Estimates, from a fitted model

# ML-estimated band gap [electronvolts]; ML-estimated static dielectric constant
Ca0.78Cd0.22O: 4.42 12.9
TbSn2BiO8 (space group #141): 2.69 15.4
Cd2Ga4SnSe7S2: 2.42 10.9
Cl2NiO6 (space group #4): 4.62 4.73
Cu2ZnSn0.62Si0.38S4: 1.86 9.8
Cd12Pt17(B4O29)2 (space group #81): 1.95 10.8
K2Si3Te4WO18: 3.69 17.4
PRuO: 1.51 19.7